# Properties predicted by machine learning for materials that may not exist (not first-principles results)

formula	symmetry	system	functional	remark	result
PrPt2P4	Fddd	Pt and Pr on each other's sites, charge: 0	ML-r²SCAN	-	formation energy of a pair of neighbouring anti-site defects 4.85 eV
MgZn2BeS4	Pc	-	ML-r²SCAN	-	predicted bandgap energy 3.72 eV
non-crystalline SiYOxNy (Si:Y = 88:12, O:N = 89:11)	-	-	an ML model of a learned potential	-	mass density 2.64 g/cm^3
AcLaTiO5	F222	-	ML-DD-r²SCANH with spin-orbit coupling	-	predicted bandgap energy 5.58 eV
FeHg3MoSe6	P6/mmm	-	ML-r²SCAN+rVV10	-	predicted bandgap energy 0.00 eV
HfPdGa2	Cmcm	(010) slab	ML-r²SCAN	-	workfunction 4.60 eV
Hf2Au on InGaAs2(110)	-	-	ML-r²SCAN	-	interfacial energy per unit area (γ_int) 0.25 J m-2
BaRh2GeP	I4mm	-	ML-HSE06	-	predicted bandgap energy 0.00 eV
SrZrAs2O8	I-4m2	Va_Zr center, in the growth limit that most favours this defect	ML-r²SCAN with HSE06 band edges	further charges may be stable	E_form (EF at midgap) 5.38 eV
non-crystalline Hf0.72Al0.24Y0.04O1.86	-	-	ML-r²SCAN+rVV10	a learned potential made the glass	mass density 8.18 g/cm^3
crystalline TaZr electrode on alumina	-	-	ML-r²SCAN	a learned potential made the glass; this method failed a lab check	effective workfunction Φ_eff 3.72 eV
In4GeSb2S	I-42m	Sb and S on each other's sites, charge: 0	ML-r²SCAN+rVV10	-	formation energy of a pair of neighbouring anti-site defects -0.05 eV
Hf3Sn2GeN10	P21	Sn_i center	ML-HSE06	further charges may be stable	transition level ε(+1/0) measured from the VBM 2.12 eV
Sr6Ga2Si8Ni6O33	C2	-	ML-r²SCAN+U	-	conduction-band effective mass 11.0 m_e
LaPtAu2	C2/c	-	ML-r²SCAN+rVV10	-	E_f -0.82 eV/atom
Sr3CeTh2As6	C2/m	-	ML-HSE06	-	predicted bandgap energy 1.03 eV
TaY electrode on hafnium oxide	-	-	ML-r²SCAN	a learned potential made the glass; this method failed a lab check	effective workfunction Φ_eff 3.30 eV
non-crystalline In0.54Zn0.33Y0.13O1.335	-	-	ML-r²SCAN+rVV10	a learned potential made the glass	mass density 6.31 g/cm^3
Ba3Pt7Al2	R-3m	-	ML-r²SCAN	-	Drude plasma frequency 3.18 eV
non-crystalline B0.57Ge0.24Nb0.13Ti0.06O1.78	-	-	ML-r²SCAN+rVV10	a learned potential made the glass	mass density 2.86 g/cm^3
Co6Ni2Pt3C5	P21	-	ML-r²SCAN	-	bulk modulus K 237 GPa
Mo(C) alloy at 900 K	-	-	ML-r²SCAN	-	Gibbs free energy of grain boundary segregation -2.19 eV
LaAgSn	Pnma	(112) slab	ML-r²SCAN	-	γ_surf 0.94 J m-2
Hf2ZnSi4	Cmcm	(010) slab	ML-PBEsol	-	workfunction 4.16 eV
NiPd2Sb3	P-6m2	-	ML-r²SCAN+rVV10	-	E_f -0.33 eV/atom
BNb4Se8	P63/mmc	(0001) slab	ML-RPBE	-	S adsorption energy (RPBE) -0.19 eV
FeYO2F2	Pmm2	-	ML-r²SCAN+U+rVV10	-	modulus of rigidity (G) 60 GPa
Cu2HgGeTe3Se	Cm	Va_Se center	ML-HSE06	further charges may be stable	transition level ε(0/-1) measured from the VBM 0.33 eV
TaW4Mo3	Pmmm	(001) slab	ML-r²SCAN	-	workfunction 4.69 eV
Zn2Ge5N8	Pmn21	(010) slab	ML-r²SCAN	-	valence band maximum below the vacuum level 5.64 eV
ZnBi2S4	C2/m	Zn and Bi on each other's sites, charge: 0	ML-r²SCAN+rVV10	-	formation energy of a pair of neighbouring anti-site defects 1.20 eV
Sr3Ag3Bi3Se4S2O3	P-1	-	ML-r²SCAN+rVV10	-	bulk modulus K 55 GPa